Q: What does ML-r²SCAN give for a neutral vacant oxygen site (Va_O) in zinc gallium titanium oxide (ZnGa₂TiO₆) (space group Cm) (O-rich growth conditions)?
A: The defect formation energy is 4.40 eV.

Task: estimate the ML-r²SCAN result for a neutral vacant oxygen site (Va_O) in Sr₃ZnSi₂O₈ (space group Ccce) (O-rich growth conditions).
Answer: defect formation energy 5.47 eV

Task: estimate the ML-r²SCAN result for a neutral vacant tellurium site (Va_Te) in Zn₂SeTe (space group P4̄m2) (Te-rich growth conditions).
Answer: defect formation energy 3.36 eV

Q: What does ML-r²SCAN give for a neutral vacant titanium site (Va_Ti) in intermetallic Pt₂TiIn (space group Fm3̄m) (Ti-rich growth conditions)?
A: The defect formation energy is 1.67 eV.